Estimates, from a fitted model

Columns: ML-estimated room-temperature thermal conductivity [W/(m K)]; ML-estimated modulus of elasticity [GPa]; ML-estimated bulk modulus K [gigapascals]
Rb3Hf2VS8 = 0.73 41.2 31
Au1 Ga5 O1 = 15.6 74 80
As11 Be1 Cd12 Na3 Sn1 = 1.11 49.5 50
Al1 Te2 Tl1 = 0.61 36.2 23
Ba₀.₈Sr₀.₂F₂ = 3.14 69 60
tetragonal Sr₂Ir₀.₈₁Rh₀.₁₉O₄ (I4₁/a, No. 88) = 1.78 134 140
Ag2 Ba1 Se4 Si1 = 0.469 41.1 42
chlorine monofluoride = 1.77 12.8 7.7